Approximate values from a learned model for materials that may not exist (not first-principles results).

ML-r2SCAN+rVV10 run on Bi7CoPb8Te16 (P1, no. 1) finished: formation energy = -0.3 eV per atom